compound & functional & remark & valence band discontinuity ΔE$_v$ (positive if higher in AlP$_{0.125}$Sb$_{0.875}$) [eV] \\
\hline
AlP$_{1-x}$Sb$_x$ (x = 0.875)/InAs interface on a (001) GaSb substrate & ML-HSE06 + spin-orbit coupling & this method failed a lab check & 0.13 \\